Rough figures, taken from calculations and perturbed at random.

Within the approximate r2SCAN (VASP, unrelaxed, k points: 4, spin orbit: False) approximation, the E$_{seg}$ relative to the bulk for P_Si at the a-Pt$_{0.50}$Si$_{0.50}$/Si contact (sample 3, plane 1, site 1, neighbours: 2 Pt, 2 Si) takes the value about -1.01 eV.
Here the energy barrier for three-dimensional migration for V$_\text{Si}$-mediated Te$_\text{Si}$ diffusion in diamond-cubic silicon (#227, neutral, unpaired electrons: 2) (remark: If the spin changes on the way, to 0 unpaired electrons, the barrier in r2SCAN could be as low as 1.95 eV; If the spin changes on the way, to 0 unpaired electrons, the barrier in HSE06 could be as low as 1.97 eV) is given by approximate hybrid DFT (HSE06) as 1.8 eV.
Entry for the LaCrO3 (100) (Pnma)/Ag2SO4 (011) (Fddd) interface: approximate r2SCAN+rVV10 with HSE06 band edges VBM of LaCrO$_{3}$ relative to Ag$_{2}$SO$_{4}$ = 0.94 eV.
Our approximate PBE0 estimate of the E(3+/2+) - E$_{VBM}$ for C on O's site in HfO2 (Pca21) is about 3.01 eV.
The table lists the approximate hybrid DFT (HSE06) metastable E$_{CBM}$ - E(1-/2-) for the O interstitial in 4H-silicon carbide (#186) as 1.69 eV.
We report the approximate r2SCAN+rVV10 with HSE06 band edges CBM of arsenene relative to SnSe$_{2}$ for arsenene/SnSe$_{2}$ bilayer as 1.19 eV.
For a Ga substitutional on Si next to the O interstitial in 4H-silicon carbide, the binding energy E$_{b}$ for neutral defects (positive = bound) at the approximate hybrid DFT (HSE06) level of theory is 1.38 eV.
The energy to transfer the dopant from the GaAs interior to the interface that approximate DFT (r2SCAN) assigns to an interstitial fluorine atom at the interface of Al$_{0.5}$Ga$_{0.5}$As grown on (001)-oriented GaAs (2D concentration of 0.78×10¹⁴ atoms per cm²) is about -0.82 eV.
The predicted W$_{ad}$ (unrelaxed) for monolayer ZrS3 on TiTe2, using approximate r2SCAN+rVV10, is about 0.3 J m-2.
Within the approximate DFT (r2SCAN) approximation, the substitutional impurity energy in the third atomic plane of germanium, referenced to the principal interface site for Al substituting for Ge at the interface between GaAs and the Ge(001) substrate (2D concentration of 1.55×10¹⁴ atoms per cm²) takes the value about 0.71 eV.
At the approximate DFT (r2SCAN) level, the energy difference ΔE for As-site substitution in the first Al$_{0.25}$Ga$_{0.75}$As atomic layer, measured from the main interface site for C in place of As at the interface of Al0.25Ga0.75As on GaAs(001) (1.56×10¹⁴ per cm²) is 0.0 eV.
Within the approximate DFT (r2SCAN) approximation, the E$_{seg}$ at the most stable site for Ga dissolved in Pd at 650 K takes the value about -0.68 eV.
For Cu Σ3(112) GB + V_Cu (loose site, 2× cell), the E$_{seg}$ per defect expected from approximate LDA (VASP, on a learned potential's structure) is about 0.05 eV.
